Estimates, from a fitted model

Columns: ML-estimated bandgap [electron volts]; ML-estimated coefficient of linear thermal expansion [10⁻⁶ K⁻¹]; ML-estimated hardness [GPa]
Cd$_{0.5}$In$_{0.9}$Tl$_{1.35}$Ag$_{0.25}$Te$_4$: 0.62, 16.7, 1.02
H3Au2: 2.6, 23.9, 1.55
Co$_2$B$_2$SrO$_6$: 3.3, 11.2, 7.1
Ag$_{0.06}$B$_2$Cu$_{0.94}$O$_4$: 3.8, 4.2, 16.5
Rb3Ag10P3S14: 2.5, 18.6, 1.36
ScMgSr$_2$AsO$_3$: 2.2, 13.0, 6.8
germanium antimonide: 0.63, 17.1, 1.05
In0.7Fe0.3AlO3: 2.9, 6.7, 11.4
Ba2As1.13Bi0.87Se5: 1.2, 16.3, 1.32
AlGa$_2$P$_3$: 2.4, 4.7, 8.1
TaBaKO$_4$: 4.8, 14.3, 4.47
Li$_2$KSb: 1.5, 28.2, 1.66
Mg$_3$Hf$_2$F$_{14}$: 10.3, 1.9, 3.73
ZnTe$_{0.27}$Se$_{0.73}$: 2.3, 8.1, 1.43
KAgF2: 4.1, 26.5, 0.66
Mo$_3$FeO$_{10}$: 1.7, 8.8, 4.71
Lu$_2$SrSe$_4$: 2.3, 12.2, 2.61
Ge5N5O: 3.3, 4.1, 14.5
LiGaIrO4: 0.74, 11.4, 9.1
AgRb$_2$SbCl$_6$: 2.7, 25.6, 0.83
Ag$_2$In$_{1.5}$Ga$_{0.5}$SiSe$_6$: 1.9, 8.9, 2.22
Fe3HoO6: 1.8, 9.4, 8.9
Ag$_{1.94}$Li$_{0.06}$RuO$_3$: 0.9, 9.5, 4.10
HfO0.4Se1.6: 1.4, 10.8, 2.96